Output of a DFT surrogate for real and hypothetical materials.

[ML-r2SCAN+rVV10] RuAl(110) grown on Cu3NbS4(110) (remark: this method failed a lab check): work of separation = 1.87 J/m²
[ML-PBE0] rhombohedral Mn5Gd2O11 in R-3c (remark: without LO-TO splitting): top optical phonon = 674 cm-1
[ML-r2SCAN meta-GGA] Ca5Ag3 on Si(111): interface energy = -0.02 J/m²
[ML-r2SCAN meta-GGA] Cu host with N solute at T = 450 K: free energy of segregation to grain boundaries = -0.66 eV
[ML-r2SCAN meta-GGA] monoclinic HfMg2Na2O5 in C2/m, neutral V_O center, O-rich: defect formation energy = 7.05 eV
[ML-HSE06 hybrid DFT] monoclinic silicon disulfide in P21/c, P_Si center (remark: further charges may be stable): transition level above valence band (+1/0) = 2.55 eV
[ML-r2SCAN+U] CsWH2F8 in P-1: mean electron mass = 21.7 m_e
[ML-r2SCAN+rVV10] orthorhombic Hg3Li2Se4 in Ibam, neutral V_Se center, Se-rich: defect formation energy = 1.31 eV